Estimated by a model fitted to DFT

Crystal  Symmetry  Case  Functional  Remark  Result
orthorhombic hafnium oxide  Pca2₁, orthorhombic  Fe–Sc defect pair (Fe_Hf–Sc_Hf)  estimated HSE06  shallow levels aren't counted  transition level above valence band (+1/0) 0.73 eV
diamond cubic Si  Fd-3m  Mg on Si's site next to interstitial N  surrogate HSE06  shallow levels aren't counted  transition level above valence band (0/-1) 0.57 eV
wurtzite AlN  P63mc  interstitial H next to interstitial N  estimated HSE06  shallow levels aren't counted  transition level above valence band (+1/0) 1.4 eV
theta-Al2O3  C2/m  C on O's site next to Li on Al's site  ML-predicted HSE06  shallow levels aren't counted  transition level above valence band (-3/-4) 5.7 eV
alpha-quartz silica  -  F–Na defect pair (F_O–Naᵢ)  estimated HSE06  shallow levels aren't counted  transition level above valence band (0/-2) 7.59 eV
gallium nitride  -  Ca–Cu defect pair (Ca_Ga–Cu_Ga)  ML-HSE06  shallow levels aren't counted  transition level above valence band (0/-1) 0.77 eV
4H-silicon carbide  -  N–Na defect pair (Nᵢ–Naᵢ)  estimated HSE06  shallow levels aren't counted  transition level above valence band (+2/+1) 0.45 eV